At the ML-HSE level, the H interstitial (H_i) in CuO3V (R-3) (remark: further charges may be stable) shows a donor ionization energy (0/1+) of 0.68 eV.
At the ML-r²SCAN with HSE06 band edges level, a N self-interstitial (N_i) in N2SrZr (P4/nmm) (remark: further charges may be stable) shows a donor ionization energy (0/1+) of 1.16 eV.
According to ML-r²SCAN with HSE06 band edges, Cl on O's site in CaMgP2O7 (P-1) (remark: further charges may be stable) has a donor ionization energy (0/1+) of 2.48 eV.
At the ML-HSE level, a Br atom occupying a S lattice site (BrS) in aluminum monosulfide (Pnnm) (remark: further charges may be stable) shows a donor ionization energy (0/1+) of 0.38 eV.